Properties predicted by machine learning for materials that may not exist.

Task: estimate the ML-r2SCAN result for Hf4Fe3Zn (P4/mmm).
Answer: K_0 137 GPa